InAl2BS6 (P31), temperature: 300
functional: ML-DFT-r2SCAN
directionally averaged lattice thermal conductivity κ_l at 300 K for a monoisotopic composition (Peierls–Boltzmann equation, r2SCAN): 4 W m-1 K-1

Ba6Y2W3O18 (R-3m), 300 K
functional: ML-DFT-r2SCAN
κ_L (isotopically pure): 1.8 W m-1 K-1

Nd3ScCo4Cu8O20 (Pna21), 300 K
functional: ML-r2SCAN+U
κ_L (isotopically pure): 4 W m-1 K-1

Li2AcAlO4 (I-42m), 300 K
functional: ML-r2SCAN+rVV10
κ_L (isotopically pure): 5 W m-1 K-1

CaZnF4 (P21/c), 300 K
functional: ML-r2SCAN+U
κ_L (isotopically pure): 2.4 W m-1 K-1

ordered Mg2Zn2SnTe2.5Se2.5 (C2/c), 300 K
functional: ML-DFT-r2SCAN
κ_L (isotopically pure): 1.5 W m-1 K-1

ScTiAg4Bi3S10 (Pm)
functional: ML-DFT-r2SCAN
directionally averaged lattice thermal conductivity κ_l at 300 K for a monoisotopic composition (Peierls–Boltzmann equation, r2SCAN): 0.5 W m-1 K-1

Cu2Ca(PO4)2 (Fdd2), 300 K
functional: ML-DFT-r2SCAN
κ_L (isotopically pure): 2.2 W m-1 K-1

K2Na4Ag3P3S12 (I-4)
functional: ML-DFT-r2SCAN
directionally averaged lattice thermal conductivity κ_l at 300 K for a monoisotopic composition (Peierls–Boltzmann equation, r2SCAN): 0.4 W m-1 K-1

AmSn4(PO4)6 (P-1), 300 K
functional: ML-DFT-r2SCAN
κ_L (isotopically pure): 2.0 W m-1 K-1

Cu4GeO4 (Pcca), at 300 K
functional: ML-DFT-r2SCAN
κ_L (isotopically pure): 2.5 W m-1 K-1

Mg3NbF8 (C2/c), 300 K
functional: ML-r2SCAN+U+rVV10
κ_L (isotopically pure): 5 W m-1 K-1

Pb4GeSe5 (I4), 300 K
functional: ML-r2SCAN+rVV10
κ_L (isotopically pure): 1.0 W m-1 K-1

LaHf2F11 (Ibam), 300 K
functional: ML-DFT-r2SCAN
κ_L (isotopically pure): 1.2 W m-1 K-1

Cu2MoO4 (I-43d)
functional: ML-DFT-r2SCAN
directionally averaged lattice thermal conductivity κ_l at 300 K for a monoisotopic composition (Peierls–Boltzmann equation, r2SCAN): 1.0 W m-1 K-1

CsEuAsSe3 (P21/c), at 300 K
functional: ML-r2SCAN+rVV10
κ_L (isotopically pure): 0.5 W m-1 K-1